# Neural-network predictions

With ML-DFT-r2SCAN, we obtain for a neutral missing O atom (v_O) in BaLa₃Al₄O₁₂ (Im3̄m) (O-rich) a formation enthalpy of 0.07 eV.

Calculations on the crystalline Hf₃TiC₄/a-HfSiO₄ interface with ML-DFT-r2SCAN (remark: a learned potential made the glass) yield an unrelaxed work of separation of 1.25 J m-2.

Calculations on 1L SnSe on a HfTe₂ electrode with ML-r2SCAN+rVV10 with HSE06 band edges (remark: this method failed a lab check) yield a barrier height ΦBn of 1.44 eV.

Calculations on Sc₈C₃OSe₃ (R3̄m) with ML-DFT-r2SCAN yield a modulus of rigidity (G) of 81 GPa.

Calculations on a (101) slab of IrPd₂Pb₆ (I4/mcm) with ML-DFT-r2SCAN yield a r²SCAN ΔE_ads(H) of -0.28 eV.

With ML-DFT-r2SCAN, we obtain for a neutral N vacancy in Li2CaHfZrN4 (Pc) (N-rich) a formation enthalpy of 4.08 eV.

With ML-DFT-r2SCAN, we obtain for amorphous 53HfO₂·35MgO·12ZrO₂ (remark: a learned potential made the glass) a low-frequency dielectric constant of 17.6.

Calculations on the In₀.₀₆₂₅Al₀.₈₇₅Ga₀.₀₆₂₅N/Al₀.₈₇₅Ga₀.₁₂₅N heterojunction on a (0001) AlN substrate with ML-HSE06 with spin–orbit coupling (remark: this method failed a lab check) yield a valence band lineup (In₀.₀₆₂₅Al₀.₈₇₅Ga₀.₀₆₂₅N measured from Al₀.₈₇₅Ga₀.₁₂₅N) of 0.15 eV.

Calculations on a (0001) slab of Nb₅As₆ (P6₃/mcm) with ML-RPBE yield an energy of adsorption of CO (GGA-RPBE) of -1.34 eV.

Calculations on the (101) surface of SrCdSbF (P4/nmm) (from the bulk band edges) with ML-r2SCAN+rVV10 yield a valence band maximum below the vacuum level of 3.59 eV.

Calculations on a film of TiSi₂ on ZnO(101̄0) with ML-r2SCAN with HSE06 band edges (remark: this method failed a lab check) yield a barrier height ΦBn of -0.22 eV.

With ML-DFT-r2SCAN, we obtain for Sr₃SnGeN₂ (I4/mmm) a modulus of rigidity (G) of 38.9 GPa.

With ML-r2SCANh, we obtain for TmScO₃ (C2/c) (remark: without LO-TO splitting) a highest optical phonon frequency at Γ of 700 cm-1.

Calculations on amorphous Nb48N42Ta10 oxide with ML-r2SCAN with HSE06's shift (remark: a learned potential made the glass; this method failed a lab check) yield an estimated Tauc-plot optical bandgap of 3.90 eV.

With an ML model of the study of adsorption in HSE06+D4 (starting from r2SCAN's structures), we obtain for a (110) slab of PuPt₈ (I4/mmm) a HSE06+D4 adsorption energy of oxygen of 0.96 eV.

With ML-r2SCAN+rVV10, we obtain for Al3Sc(111) on Ta2O5(111) (B-type pentoxide structure) (remark: this method failed a lab check) a reversible work per unit area to separate the interface into two free surfaces of 1.22 J m-2.

With ML-r2SCAN+U, we obtain for a (101) slab of Rb₂LiVCl₆ (C2/m) (from the bulk band edges) a valence band maximum below the vacuum level of 6.37 eV.

With ML-r2SCAN with hybrid band edges, we obtain for a-Ca₀.₈B₀.₂O₁.₁ in contact with Si (remark: a learned potential made the glass; this method failed a lab check) a conduction band offset (CBO, barrier for electrons) of 1.51 eV.

With ML-r2SCAN+rVV10, we obtain for Tl(0001) on VC(110) (rock salt structure) (remark: this method failed a lab check) a reversible work per unit area to separate the interface into two free surfaces of 1.84 J m-2.

Calculations on Nb2Se3 (P21/m) with ML-r2SCAN, from the Fermi surface yield a ⟨ħω_p⟩ of 1.77 eV.

With ML-HSE06 with spin–orbit coupling, we obtain for the In₀.₅Ga₀.₅P/Al₀.₁₈₇₅Ga₀.₈₁₂₅As heterojunction on a (001) In₀.₃₁₂₅Ga₀.₆₈₇₅As substrate (remark: this method failed a lab check) a valence band lineup (In₀.₅Ga₀.₅P measured from Al₀.₁₈₇₅Ga₀.₈₁₂₅As) of -0.34 eV.

Calculations on MgAl₂Te₄ (Pc) with ML-r2SCAN+rVV10 yield a compression modulus of 30.8 GPa.

Calculations on a (100) slab of LiCa₂GaGe₂ (Pnma) with ML-DFT-r2SCAN yield a vacuum work function of 2.23 eV.

Calculations on a CeO₂(111)/GeSb₂Te₄(0001) stack with ML-r2SCAN+rVV10 with HSE06 band edges yield a valence band lineup (CeO₂ measured from GeSb₂Te₄) of -2.50 eV.

Calculations on interstitial H (Hᵢ) in Y₂WO₆ (P2₁2₁2₁) with ML-r2SCAN with HSE06 band edges (remark: further charges may be stable) yield a trap level Et − Ev (0/1+) of 3.95 eV.

Calculations on V3AlC2 (P63/mmc) with ML-DFT-r2SCAN yield an estimated band gap of 0.00 eV.

With ML-DFT-r2SCAN, we obtain for a (303̄1) slab of Sm₉W₄B (P6₃/mmc) a surface energy per unit area of 1.18 J m-2.

With ML-DFT-r2SCAN, we obtain for a (110) slab of Pd (Pm3̄n) a surface energy per unit area of 1.72 J m-2.

With ML-DFT-HSE06, we obtain for LiHfPtAl (F4̄3m) an estimated band gap of 1.76 eV.

With ML-DFT-r2SCAN, we obtain for amorphous W₆₀Hf₄₀ alloy (remark: a learned potential made the glass) a mass density of 16.04 g/cm³.

With ML-r2SCAN+rVV10 with HSE06 band edges, we obtain for 1L SnSe on a Co(101̄0) electrode (remark: this method failed a lab check) a barrier height ΦBn of 0.52 eV.

Calculations on a Mo₃B₂(201)/AlF₃(101̄4) Schottky contact with ML-r2SCAN+rVV10 with HSE06 band edges (remark: this method failed a lab check) yield a barrier height ΦBn of 3.44 eV.